Estimated by a model fitted to DFT

When a hafnium self-interstitial adjacent to an aluminum substitutional on hafnium in monoclinic HfO2 is calculated with estimated HSE06, the binding energy Eb (positive if bound) for Al_Hf^- + Hf_i^- -> (Al_Hf-Hf_i)^2- is 0.73 eV.

We ran estimated HSE06 on a hafnium substitutional on indium adjacent to a carbon substitutional on indium in zinc blende InP and found that its binding energy Eb (positive if bound) for C_In^+ + Hf_In^+ -> (C_In-Hf_In)^2+ is -0.14 eV.